Approximate values: calculated results with some random noise added.

Within the approximate r2SCAN+rVV10 with HSE06 band edges approximation, the CBO (FeSe2 − Al2O3) for FeSe2 (101) (Pnnm) grown on Al2O3 (100) (C2/m) takes the value about -2.3 eV.
For the CBO (CaO2 − LuTaO4) for CaO2 (001) (I4/mmm) grown on LuTaO4 (11-1) (P2/c), the approximate r2SCAN+rVV10 with HSE06 band edges value is about -0.44 eV.
With approximate r2SCAN+rVV10 with HSE06 band edges, the CBO (CeO2 − SrTiO3) for CeO2 (110) (Fm-3m) grown on SrTiO3 (110) (Pm-3m) is about -0.29 eV.
Using approximate r2SCAN+rVV10 with HSE06 band edges, we find that the CBO (Sr2Ge − SnWO4) for Sr2Ge (001) (Pnma) grown on SnWO4 (010) (Pnna) is 0.5 eV.
In the case of Ba2OTe (001) (P4/nmm) grown on Bi2Al4O9 (001) (Pbam), the CBO (Ba2OTe − Bi2Al4O9) from approximate r2SCAN+rVV10 with HSE06 band edges is about 0.39 eV.
For SnO (001) (P4/nmm) grown on SnSe2 (0001) (P-3m1), the CBO (SnO − SnSe2) expected from approximate r2SCAN+rVV10 with HSE06 band edges is 0.1 eV.
In approximate r2SCAN+rVV10 with HSE06 band edges, the CBO (Ta3N5 − BiTaO4) associated with Ta3N5 (110) (Cmcm) grown on BiTaO4 (010) (Pnna) is about -0.59 eV.
The approximate r2SCAN+rVV10 with HSE06 band edges prediction for the CBO (ZnS − LaN) of ZnS (100) (F-43m) grown on LaN (100) (Fm-3m) is about 1.92 eV.
Going by approximate r2SCAN+rVV10 with HSE06 band edges, the CBO (CuGaSe2 − GdGaO3) for CuGaSe2 (110) (I-42d) grown on GdGaO3 (001) (Pnma) (remark: 4f levels left out) should be about -1.64 eV.
Method: approximate r2SCAN+rVV10 with HSE06 band edges; property: CBO (PtO2 − LaAlO3); structure: PtO2 (010) (Pnnm) grown on LaAlO3 (10-14) (R-3c); value: about -1.57 eV.
Based on approximate r2SCAN+rVV10 with HSE06 band edges, the CBO (BaSnO3 − CaO) for BaSnO3 (100) (Pm-3m) grown on CaO (100) (Fm-3m) is estimated at -3.4 eV.
Applied to CuBr (110) (F-43m) grown on AlGaN2 (100) (Pmc2_1) [wurtzite (11-20)], approximate r2SCAN+rVV10 with HSE06 band edges gives the CBO (CuBr − AlGaN2) as about -0.9 eV.
We consider Bi2Te2Se (0001) (R-3m) grown on Sb2Te3 (0001) (R-3m), for which the approximate r2SCAN+rVV10 with HSE06 band edges CBO (Bi2Te2Se − Sb2Te3) is -0.55 eV.
The predicted CBO (PbSe − ErAuSn) for PbSe (100) (Fm-3m) grown on ErAuSn (100) (F-43m) (remark: 4f levels left out), using approximate r2SCAN+rVV10 with HSE06 band edges, is about -0.6 eV.
[approximate r2SCAN+rVV10 with HSE06 band edges] The CBO (BaZrO3 − Ca2Si) for Pm-3m BaZrO3(100) on Pnma Ca2Si(100) is about -0.3 eV.
With the approximate r2SCAN+rVV10 with HSE06 band edges functional, the CBO (MgPdF6 − Ag2GeO3) for R-3 MgPdF6(01-12) on P212121 Ag2GeO3(010) works out to about 0.21 eV.
Based on approximate r2SCAN+rVV10 with HSE06 band edges, the CBO (NbRuSb − KSmS2) for NbRuSb (110) (F-43m) grown on KSmS2 (10-14) (R-3m) (remark: 4f levels left out) is estimated at 0.26 eV.
